crystal	theory	remark	energy of formation from the elements [eV/atom]
amorphous Zn44Sn23Si18Ga15 oxide	ML-r2SCAN+rVV10	a learned potential made the glass	-1.98
amorphous Zr45Hf29Al26 oxide	ML-r2SCAN+rVV10	a learned potential made the glass	-3.58
a-Si-Mg-B-O (cation ratio Si:Mg:B = 47:38:15)	ML-r2SCAN+rVV10	a learned potential made the glass	-2.91
amorphous Al51C37Hf12 oxide	ML-r2SCAN+rVV10	a learned potential made the glass	-2.93
amorphous In72Ta13B13Hf2 oxide	ML-r2SCAN+rVV10	a learned potential made the glass	-2.13
a-Hf-Zr-Ca-O (cation ratio Hf:Zr:Ca = 65:27:8)	ML-r2SCAN+rVV10	a learned potential made the glass	-3.70
cobalt-iron-nickel-boron metallic glass (58 at.% Co, 17 at.% Fe, 5 at.% Ni and 20 at.% B)	ML-DFT-r2SCAN	a learned potential made the glass	0.01
gallium-arsenic metallic glass (91 at.% Ga and 9 at.% As)	ML-r2SCAN+rVV10	a learned potential made the glass	0.06
amorphous boron-phosphorus (87 at.% B and 13 at.% P)	ML-DFT-r2SCAN	a learned potential made the glass	-0.01
amorphous nickel-silicon-hydrogen (34 at.% Ni, 14 at.% Si and 52 at.% H, ρ = 1.751 g/cm³)	ML-r2SCAN+rVV10	a learned potential made the glass	-0.01
amorphous B52Si44Na4 oxide	ML-r2SCAN+rVV10	a learned potential made the glass	-2.74
tungsten-calcium-lead metallic glass (57 at.% W, 38 at.% Ca and 5 at.% Pb)	ML-DFT-r2SCAN	a learned potential made the glass	0.44